At the ML-r2SCAN level, LaSi2 on ZnO(0001) shows an interface energy of -3.9 J/m².
At the ML-r2SCAN+rVV10 level, Pd4ZnSi (Pmc21, #26) shows a shear modulus of 48 GPa.
At the ML-r2SCAN level, melt-quenched amorphous Al0.69Zr0.31Ox (remark: a learned potential made the glass) shows a static dielectric constant of 13.
At the ML-r2SCAN+rVV10 with HSE06 band edges level, the iron interstitial (Fe_{i}) in AlGaAs2 (I-42d, #122) (under the most favorable growth conditions for the defect) (remark: further charges may be stable) shows a formation energy with Fermi level in mid gap of 2.5 eV.